| formula | symmetry | case | method | remark | result |
|---|---|---|---|---|---|
| CuPt<sub>2</sub>Al | Pmmn | - | ML-r2SCAN | - | bulk elastic modulus 208 GPa |
| Ti<sub>3</sub>Zr<sub>3</sub>Ge<sub>2</sub>C<sub>4</sub>(11-20) slab | R3m | - | ML-BEEF-vdW, on RPBE's structures | - | BEEF-vdW hydrogen adsorption energy E<sub>ads</sub> -0.57 eV |
| YPO<sub>4</sub>(100)/PbSe(100) heterojunction, fit 2 | - | - | ML-r2SCAN+rVV10 with HSE06 band edges | - | valence band offset E<sub>v</sub>(YPO<sub>4</sub>) − E<sub>v</sub>(PbSe) -4.03 eV |
| InTl<sub>2</sub>Li<sub>5</sub>N<sub>2</sub>O<sub>2</sub> | P-1 | - | ML-r2SCAN | - | r2SCAN electronic dielectric constant 7.42 |
| Pt<sub>2</sub>RuOs<sub>3</sub>InLa<sub>4</sub> | Imm2 | - | ML-r2SCAN | - | plasma frequency ω<sub>p</sub> 2.52 eV |
| PuLu<sub>3</sub>Li<sub>8</sub>O<sub>12</sub> | C2/m | - | ML-HSE06 | - | predicted bandgap energy 3.13 eV |
| Re(0001) on In2O3(01−12) (corundum structure) | - | - | ML-r2SCAN+rVV10 with HSE06 band edges | - | electron injection barrier -0.33 eV |
| La<sub>2</sub>GeZn<sub>2</sub> | Cmcm | - | ML-r2SCAN | - | predicted bandgap energy 0.00 eV |
| a-Si-La-Ti-O (cation ratio Si:La:Ti = 68:23:9) | - | - | ML-r2SCAN | a learned potential made the glass | formation energy -3.13 eV per atom |
| Ru4Pt5Al | P-31m | - | ML-r2SCAN | - | bulk elastic modulus 277 GPa |
| GaAs0.8125Sb0.1875/In0.375Al0.625As on InP(001) | - | - | ML-HSE06 + SOC | this method failed a lab check | valence band offset E<sub>v</sub>(GaAs<sub>0.8125</sub>Sb<sub>0.1875</sub>) − E<sub>v</sub>(In<sub>0.375</sub>Al<sub>0.625</sub>As) 0.58 eV |
| RhErSr<sub>3</sub>O<sub>6</sub> | R-3c | - | ML-r2SCAN | without LO-TO splitting | highest-frequency Γ mode without LO–TO splitting 583 cm-1 |
| In<sub>3</sub>AsP<sub>2</sub> | Cc | hydrogen in an interstitial position | ML-r2SCAN+rVV10 with HSE06 band edges | further charges may be stable | donor level (+1/0) above E<sub>v</sub> 1.05 eV |
| MoSc<sub>17</sub>C<sub>36</sub> | R-3m | - | ML-r2SCAN | - | predicted bandgap energy 0.00 eV |
| BaSi<sub>2</sub>B<sub>2</sub>O<sub>8</sub> | P-3 | - | ML-r2SCAN and r2SCAN+rVV10 | - | ε<sub>inf</sub> 2.76 |
| Sn<sub>5</sub>Rh<sub>8</sub>Nb<sub>3</sub>Sr<sub>2</sub>Na | P4/mmm | - | ML-r2SCAN+rVV10 | - | enthalpy of formation -0.56 eV per atom |
| Ir(110)/TbAs(100) | - | - | ML-r2SCAN+rVV10 | this method failed a lab check | work of separation 3.27 J/m2 |
| SnZr<sub>3</sub>O<sub>8</sub> | Cmm2 | - | ML-r2SCAN | - | average linear thermal expansivity at T = 300 K 4.1 ×10⁻⁶ K⁻¹ |
| GaTmS<sub>3</sub> | Ama2 | - | ML-TASK | 4f levels left out | predicted bandgap energy 3.25 eV |
| amorphous P/Ge-doped SiO<sub>2</sub> (10 cation % P and 3 cation % Ge) | - | - | ML-r2SCAN | a learned potential made the glass | low-frequency dielectric constant 3.90 |
| CrNaSe<sub>2</sub> | P-1 | calculated at 300 K | ML-r2SCAN | - | isotopically pure lattice thermal conductivity 4.7 W/m·K |
| Fe(110) on a zabuyelite-structured Li<sub>2</sub>CO<sub>3</sub>(001) substrate | - | - | ML-r2SCAN+rVV10 | this method failed a lab check | work of separation 0.48 J/m2 |
| junction between Si<sub>0.9375</sub>Ge<sub>0.03125</sub>Sn<sub>0.03125</sub> and SiGe (Ge fraction 0.6875), pseudomorphic on Ge(001) | - | - | ML-HSE06 + SOC | this method failed a lab check | conduction band offset E<sub>c</sub>(Si<sub>0.3125</sub>Ge<sub>0.6875</sub>) − E<sub>c</sub>(Si<sub>0.9375</sub>Ge<sub>0.03125</sub>Sn<sub>0.03125</sub>) 0.53 eV |
| P63mc AlN(11-20) on P63/m Ba4Ta2O9(10-10) | - | - | ML-r2SCAN+rVV10 with HSE06 band edges | - | valence band offset E<sub>v</sub>(AlN) − E<sub>v</sub>(Ba<sub>4</sub>Ta<sub>2</sub>O<sub>9</sub>) 0.06 eV |